# Approximate values from a learned model (not simulated directly)

[ML-rev-vdW-DF2] triclinic GdAlSO5F2 [#1]: predicted band gap = 3.6 eV
[ML-r2SCAN] orthorhombic Ni4U3Hf6Sr6P12 [#44]: predicted band gap = 0.0 eV
[ML-r2SCAN] orthorhombic PtCu2In4Lu3Ce3 [#38]: predicted band gap = 0.0 eV
[ML-PBEsol] trigonal Bi6Ti4HfSbP [#164]: predicted band gap = 0.0 eV
[ML-r2SCAN+U] triclinic K3CoO7C2 [#2]: predicted band gap = 1.8 eV
[ML-r2SCAN+U] tetragonal SnPbO4 [#82]: predicted band gap = 1.8 eV
[ML-rev-vdW-DF2] trigonal Co3ZnTe6I8 [#147]: predicted band gap = 0.0 eV
[ML-r2SCAN+rVV10] HfH12IrO4F12 [P-1]: predicted band gap = 0.8 eV